hexagonal InN(0001)A covered by tetragonal CuAu(001) / ML-r²SCAN+rVV10 with HSE06 band edges (remark: this method failed a lab check) / electron barrier: -0.55 eV
tetragonal W2ZnAl4Si3 in P-4m2 / ML-r2SCAN meta-GGA / plasma frequency: 2.32 eV
cubic Fe6Pt16Si7 in Fm-3m / ML-r2SCAN meta-GGA / energy of formation: -0.50 eV/atom
Ba3Sc4O9 in R-3m, Sc on Ba's site / ML-HSE06 hybrid DFT (remark: further charges may be stable) / transition level above valence band (+1/0): 4.07 eV
CaSi3 in P63/mmc / ML-r2SCAN meta-GGA / bulk modulus: 66 GPa
YIr/AlN(000-1) interface / ML-r²SCAN with HSE06 band edges (remark: this method failed a lab check) / electron barrier: 2.71 eV
amorphous Mo–Ti–Nb–P (51 at.% Mo, 18 at.% Ti, 16 at.% Nb and 15 at.% P) / ML-r2SCAN meta-GGA (remark: a learned potential made the glass; the modulus is about 15% above a fully relaxed glass's) / Young's modulus: 163 GPa
amorphous Ga48In36Sn16 oxide / ML-r²SCAN+rVV10 (remark: a learned potential made the glass) / Young's modulus: 117 GPa
amorphous Ga–Ge–Te–S (14 at.% Ga, 26 at.% Ge, 38 at.% Te and 22 at.% S) / an ML model of a learned potential / density: 4.70 g/cm³
monoclinic SrCaU4(010) surface in Pm / ML-r²SCAN+rVV10 / work function: 3.02 eV
tetragonal LaOBr(001)/tetragonal AlInP2(100) [zincblende (110)] heterointerface / ML-r²SCAN+rVV10 with HSE06 band edges / valence offset (film less substrate): -2.16 eV
amorphous Si62Ag38 oxide / ML-r²SCAN with HSE06's shift (remark: a learned potential made the glass; this method failed a lab check) / estimated Tauc gap: 3.95 eV